# Output of a DFT surrogate for known or invented materials (not first-principles results)

## Hf6 N1 Ta1 in C2/c, #15, neutral Ta vacancy, Ta-rich regime
ML-DFT-r2SCAN results
E_form: 2.5 eV